SbKSe3 (space group Pnma) by ML-r2SCAN+rVV10 shifted to the HSE06 gap → n (E ∥ c, λ = 589 nm) 3.56
Zr$_{4}$PtIr (space group I422) by ML-r2SCAN (remark: probably metallic, and in good metals electrons carry most of the heat) → amorphous limit of the lattice thermal conductivity 0.552 W/m·K
Nb$_{3}$LaCo$_{2}$ (space group I4/mcm) by ML-r2SCAN → best-axis ρλ 16.0 ×10⁻¹⁶ Ω m²
MgCs3Zr2N6 (space group C2/m) by ML-r2SCAN → calculated density 5.04 g/cc